{"compound": "BaMn2AsP", "space_group": "#107", "method": "ML-DFT (r2SCAN)", "ab-plane effective electron mass [m_0]": 0.5}
{"compound": "CuNiPdF6", "space_group": "#162", "method": "ML-DFT (r2SCAN)", "ab-plane effective electron mass [m_0]": 4}
{"compound": "Ba2(SO4)3", "space_group": "#148", "method": "ML-DFT (r2SCAN)", "ab-plane effective electron mass [m_0]": 4}
{"compound": "Sr3CdNi2F12", "space_group": "I41/a", "method": "ML-r2SCAN+U", "ab-plane effective electron mass [m_0]": 1.6}
{"compound": "NaBTe2", "space_group": "#122", "method": "ML-DFT (r2SCAN)", "ab-plane effective electron mass [m_0]": 0.6}
{"compound": "YMnTaO6", "space_group": "P-31c", "method": "ML-r2SCAN+U", "ab-plane effective electron mass [m_0]": 5}
{"compound": "Mn6Sb2S9", "space_group": "#162", "method": "ML-r2SCAN+rVV10", "ab-plane effective electron mass [m_0]": 0.7}
{"compound": "PaHTeS", "space_group": "#160", "method": "ML-r2SCAN+rVV10", "ab-plane effective electron mass [m_0]": 8}
{"compound": "La4ScN5", "space_group": "#79", "method": "ML-DFT (r2SCAN)", "ab-plane effective electron mass [m_0]": 0.3}
{"compound": "Tl2BaMnCl6", "space_group": "#146", "method": "ML-r2SCAN+U+rVV10", "ab-plane effective electron mass [m_0]": 2.3}
{"compound": "NiAl2GeO6", "space_group": "P-3m1", "method": "ML-r2SCAN+U", "ab-plane effective electron mass [m_0]": 1.6}
{"compound": "Be(BH4)2", "space_group": "#85", "method": "ML-r2SCAN+rVV10", "ab-plane effective electron mass [m_0]": 1.0}
{"compound": "Cs2CaCdAs2", "space_group": "P-4m2", "method": "ML-r2SCAN+rVV10", "ab-plane effective electron mass [m_0]": 0.17}
{"compound": "KSr2IO6", "space_group": "#146", "method": "ML-DFT (r2SCAN)", "ab-plane effective electron mass [m_0]": 0.7}
{"compound": "K2Pt(NH2)6", "space_group": "#148", "method": "ML-DFT (r2SCAN)", "ab-plane effective electron mass [m_0]": 0.8}
{"compound": "Li2Zr(VO4)2", "space_group": "P-3", "method": "ML-DFT (r2SCAN)", "ab-plane effective electron mass [m_0]": 3}